Estimated by a model fitted to DFT

1. zinc-blende ZnTe (space group F-43m), vacancy-mediated O diffusion on the Te sublattice, 1+ charge state: estimated DFT (r2SCAN) migration barrier 1.88 eV
2. A-type La2O3, Co interstitial next to La-site Zr (Co_i–Zr_La): ML-hybrid DFT (HSE06) pair binding energy for neutral pair from neutral constituents (positive if bound) 0.74 eV